Crystal, Symmetry, Method, Remark, Highest-frequency Γ mode without LO–TO splitting [1/cm]
NiTi₃Te₆, #148, ML-r2SCAN meta-GGA, without LO-TO splitting, 247
CdTe, #216, ML-r²SCANh, without LO-TO splitting, 134
GdMg₃Co₂Rh₇, #162, ML-r2SCAN meta-GGA, without LO-TO splitting, 289
Na₂BaSnTe₄, #121, ML-r²SCAN+rVV10, without LO-TO splitting, 189
Au5Al2Bi, Immm, ML-r2SCAN meta-GGA, without LO-TO splitting, 280
CaLaAlGeO6, R3, ML-r2SCAN meta-GGA, without LO-TO splitting, 788
NiCl₂, #166, ML-r²SCAN+U+rVV10, without LO-TO splitting, 288
BaCo₂RuO₅, #186, ML-r²SCAN+U, without LO-TO splitting, 701